Surrogate-model predictions

| Formula | Space group | Case | Functional | Complex binding energy for total charge -1 [eV] |
|---|---|---|---|---|
| HfO2 | Pca21 | single Hf vacancy directly beside substitutional Fe on the Hf site | ML-estimated HSE06 | 0.52 |